Estimated by a model fitted to DFT

Compound  Functional  Remark  Work of separation [J/m²]
film of NbGa3(112) [I4/mmm] on Pt3Ge(101) [I4/mcm]  surrogate r²SCAN+rVV10  -  3.24
osmium(0001) on Sr-terminated strontium stannate (010) (orthorhombic perovskite structure)  surrogate r²SCAN+rVV10  this method failed a lab check: a work of adhesion's change between two substrates  0.89
film of TmTl(111) [Pm-3m] on vanadium aluminum carbide (0001) [P63/mmc]  surrogate r²SCAN+rVV10  -  3.04
film of cobalt monogermanide (100) [C2/m] on rubidium iodide (100) [Fm-3m]  surrogate r²SCAN+rVV10  this method failed a lab check: work of separation  0.39
film of bismuth ruthenate (110) [Fd-3m] on Cu2SiS3(010) [Cc]  surrogate r²SCAN+rVV10  this method failed a lab check: work of separation  1.87
CuZn(110) on lead tungstate (001) (scheelite structure)  surrogate r²SCAN+rVV10  this method failed a lab check: a work of adhesion's change between two substrates  0.53
film of Ba3SnO(100) [Pm-3m] on SrHg(110) [Pm-3m]  surrogate r²SCAN+rVV10  -  1.13
I4/mcm TiSb2(110) on P6/mmm BaAg5(11-21)  surrogate r²SCAN+rVV10  -  1.53
film of Ti3O(0001) [P-31c] on NbGa3(001) [I4/mmm]  surrogate r²SCAN+rVV10  -  4.2
film of tin(101) [I41/amd] on cesium azide (110) [I4/mcm]  surrogate r²SCAN+rVV10  this method failed a lab check: work of separation  0.12
film of tantalum digermanide (10-11) [P6222] on rhodium(111) [Fm-3m]  surrogate r²SCAN+rVV10  -  3.93
film of niobium diantimonide (20-1) [C2/m] on scandium dodecaboride (110) [Fm-3m]  surrogate r²SCAN+rVV10  -  1.95
P6/mmm AlB2(10-11) on I41/amd LuPO4(110)  surrogate r²SCAN+rVV10  this method failed a lab check: work of separation  0.69
film of copper(110) [Fm-3m] on LaNi2(110) [Fd-3m]  surrogate r²SCAN+rVV10  -  3.56
film of HfMo2(100) [Fd-3m] on SrZrN2(10-14) [R-3m]  surrogate r²SCAN+rVV10  this method failed a lab check: work of separation  1.97
film of rhodium(110) [Fm-3m] on RbDyO2(10-14) [R-3m]  surrogate r²SCAN+rVV10  this method failed a lab check: work of separation  1.56
film of PmPo(100) [Fm-3m] on gold(111) [Fm-3m]  surrogate r²SCAN+rVV10  -  1.75
P-43m Cu3NbSe4(110) on P4/nmm CaHCl(001)  surrogate r²SCAN+rVV10  -  0.3
film of ruthenium(10-11) [P63/mmc] on tantalum pentoxide (100) [C2/c]  surrogate r²SCAN+rVV10  this method failed a lab check: work of separation  1.62
Pm-3m SrTl(111) on Fm-3m Ir(100)  surrogate r²SCAN+rVV10  -  3.27
film of Ti3AlN(110) [Pm-3m] on calcium(100) [Fm-3m]  surrogate r²SCAN+rVV10  -  2.13
film of tantalum disilicide (10-10) [P6422] on titanium trisulfide (001) [P21/m]  surrogate r²SCAN+rVV10  this method failed a lab check: work of separation  1.94
film of tantalum arsenide (001) [I41md] on Nb3Se4(11-20) [P63/m]  surrogate r²SCAN+rVV10  -  1.73
film of rhenium(10-10) [P63/mmc] on Nb4N5(100) [I4/m]  surrogate r²SCAN+rVV10  -  3.18